Estimates from a network trained on simulations for known or invented materials (not calculations):

When NiSnGe2O6 (space group C2/c) is calculated with ML-r2SCAN meta-GGA, the me* is 1.15 m0.